1. β-AlGa0.5In0.5O3/β-AlGaO3 grown on β-AlGaO3(−201): an ML model of a dielectric-dependent hybrid with spin–orbit coupling (remark: this method failed a lab check) ΔEv (β-AlIn0.5Ga0.5O3 relative to β-AlGaO3) 0.53 eV
2. KTaO3/Bi0.5Y0.5ScO3 grown on CaZrO3(001): an ML model of a dielectric-dependent hybrid with spin–orbit coupling (remark: this method failed a lab check) ΔEv (KTaO3 relative to Y0.5Bi0.5ScO3) -0.89 eV
3. SrSn0.5Zr0.5O3/BaTi0.75Sn0.25O3 grown on NaNbO3(001): an ML model of a dielectric-dependent hybrid with spin–orbit coupling (remark: this method failed a lab check) ΔEv (SrZr0.5Sn0.5O3 relative to BaSn0.25Ti0.75O3) -0.67 eV
4. LaScO3/La0.5Y0.5Al0.75Ga0.25O3 on SrTiO3(001): an ML model of a dielectric-dependent hybrid with spin–orbit coupling (remark: this method failed a lab check) ΔEv (LaScO3 relative to La0.5Y0.5Al0.75Ga0.25O3) 0.24 eV
5. LaScO3/YInO3 on LaScO3(001): an ML model of a dielectric-dependent hybrid with spin–orbit coupling (remark: this method failed a lab check) ΔEv (LaScO3 relative to YInO3) -0.17 eV
6. NaNbO3/LaY0.75Al0.25O3 grown on SrSnO3(001): an ML model of a dielectric-dependent hybrid with spin–orbit coupling (remark: this method failed a lab check) ΔEv (NaNbO3 relative to LaAl0.25Y0.75O3) 0.23 eV
7. Ba0.5Pb0.5Hf0.5Ti0.5O3/Sr0.5Pb0.5Sn0.75Ti0.25O3 grown on Ba0.5Pb0.5ZrO3(001): an ML model of a dielectric-dependent hybrid with spin–orbit coupling (remark: this method failed a lab check) ΔEv (Ba0.5Pb0.5Hf0.5Ti0.5O3 relative to Sr0.5Pb0.5Sn0.75Ti0.25O3) -0.02 eV
8. LaSc0.25Al0.75O3/AgNb0.5Ta0.5O3 grown on NaTaO3(001): an ML model of a dielectric-dependent hybrid with spin–orbit coupling (remark: this method failed a lab check) ΔEv (LaAl0.75Sc0.25O3 relative to AgTa0.5Nb0.5O3) -0.90 eV
9. Bi0.5La0.5LuO3/PbTiO3 grown on PbHfO3(001): an ML model of a dielectric-dependent hybrid with spin–orbit coupling (remark: this method failed a lab check) ΔEv (La0.5Bi0.5LuO3 relative to PbTiO3) -0.15 eV
10. β-Al0.25Ga1.75O3/β-Al1.25In0.25Ga0.5O3 on β-Ga2O3(−201): an ML model of a dielectric-dependent hybrid with spin–orbit coupling (remark: this method failed a lab check) ΔEv (β-Al0.25Ga1.75O3 relative to β-Al1.25In0.25Ga0.5O3) 0.10 eV
11. KTaO3/LaAlO3 grown on AgTa0.25Sb0.75O3(001): an ML model of a dielectric-dependent hybrid with spin–orbit coupling (remark: this method failed a lab check) ΔEv (KTaO3 relative to LaAlO3) -0.26 eV
12. BaGe0.5Ti0.5O3/PbTiO3 grown on Ba0.5Pb0.5Zr0.5Ge0.5O3(001): an ML model of a dielectric-dependent hybrid with spin–orbit coupling (remark: this method failed a lab check) ΔEv (BaTi0.5Ge0.5O3 relative to PbTiO3) -0.94 eV
13. SrTi0.75Zr0.25O3/SrTiO3 grown on PrScO3(001): an ML model of a dielectric-dependent hybrid with spin–orbit coupling (remark: this method failed a lab check) ΔEv (SrZr0.25Ti0.75O3 relative to SrTiO3) -0.25 eV
14. PbZr0.75Sn0.25O3/NaSbO3 on PbZr0.75Sn0.25O3(001): an ML model of a dielectric-dependent hybrid with spin–orbit coupling (remark: this method failed a lab check) ΔEv (PbZr0.75Sn0.25O3 relative to NaSbO3) 1.08 eV
15. PbSnO3/LaIn0.5Al0.5O3 grown on LaScO3(001): an ML model of a dielectric-dependent hybrid with spin–orbit coupling (remark: this method failed a lab check) ΔEv (PbSnO3 relative to LaAl0.5In0.5O3) 0.62 eV
16. PbTiO3/SrTi0.25Hf0.75O3 grown on CaTiO3(001): an ML model of a dielectric-dependent hybrid with spin–orbit coupling (remark: this method failed a lab check) ΔEv (PbTiO3 relative to SrHf0.75Ti0.25O3) 1.59 eV
17. LaGaO3/KNb0.5Ta0.5O3 grown on Y0.5Bi0.5Sc0.5Lu0.5O3(001): an ML model of a dielectric-dependent hybrid with spin–orbit coupling (remark: this method failed a lab check) ΔEv (LaGaO3 relative to KTa0.5Nb0.5O3) -0.08 eV
18. β-Ga0.75Al1.25O3/β-Ga1.25Al0.75O3 grown on β-Al0.5Ga1.5O3(010): an ML model of a dielectric-dependent hybrid with spin–orbit coupling (remark: this method failed a lab check) ΔEv (β-Al1.25Ga0.75O3 relative to β-Al0.75Ga1.25O3) -0.09 eV
19. Sr0.5Ba0.5TiO3/NaSb0.75Ta0.25O3 grown on SrTiO3(001): an ML model of a dielectric-dependent hybrid with spin–orbit coupling (remark: this method failed a lab check) ΔEv (Ba0.5Sr0.5TiO3 relative to NaTa0.25Sb0.75O3) 1.04 eV
20. β-Al0.25In0.5Ga1.25O3/β-Al1.25Ga0.75O3 on β-In0.25Ga1.75O3(001): an ML model of a dielectric-dependent hybrid with spin–orbit coupling (remark: this method failed a lab check) ΔEv (β-Al0.25In0.5Ga1.25O3 relative to β-Al1.25Ga0.75O3) 0.30 eV
21. β-Al0.5In0.25Ga1.25O3/β-Ga1.25Al0.75O3 grown on β-AlGaO3(001): an ML model of a dielectric-dependent hybrid with spin–orbit coupling (remark: this method failed a lab check) ΔEv (β-Al0.5In0.25Ga1.25O3 relative to β-Al0.75Ga1.25O3) 0.18 eV
22. KSb0.25Ta0.75O3/BiScO3 grown on SrSnO3(001): an ML model of a dielectric-dependent hybrid with spin–orbit coupling (remark: this method failed a lab check) ΔEv (KTa0.75Sb0.25O3 relative to BiScO3) -0.94 eV
23. β-In0.5Al1.5O3/β-Ga1.5Al0.5O3 grown on β-Al1.25Ga0.75O3(010): an ML model of a dielectric-dependent hybrid with spin–orbit coupling (remark: this method failed a lab check) ΔEv (β-Al1.5In0.5O3 relative to β-Al0.5Ga1.5O3) -0.26 eV
24. Na0.5Ag0.5TaO3/K0.5Na0.5TaO3 on LaAl0.75Sc0.25O3(001): an ML model of a dielectric-dependent hybrid with spin–orbit coupling (remark: this method failed a lab check) ΔEv (Na0.5Ag0.5TaO3 relative to K0.5Na0.5TaO3) 0.87 eV